Predictions of a model fitted to DFT for materials that may not exist (not simulated directly).

With ML-r²SCAN, we obtain for SrSnBi2 (space group P4/mmm) a plasma frequency of 6.67 eV.

Calculations on Cu3SiTe (space group Cmcm) with ML-r²SCAN yield a plasma frequency of 4.66 eV.

Calculations on Y8CuGa2 (space group Fdd2) with ML-r²SCAN yield a plasma frequency of 1.49 eV.

With ML-r²SCAN, we obtain for ScAgGe2 (space group P4/mmm) a plasma frequency of 6.50 eV.

With ML-r²SCAN, we obtain for Mn2Rh5SnB2 (space group P4/mbm) a plasma frequency of 2.92 eV.

With ML-r²SCAN, we obtain for Eu4La3Ag (space group P4/mmm) a plasma frequency of 1.99 eV.

With ML-r²SCAN, we obtain for Sm2Mn3Cu9P7 (space group P-6) a plasma frequency of 0.99 eV.

With ML-r²SCAN, we obtain for Ir2In2Sn (space group Immm) a plasma frequency of 5.64 eV.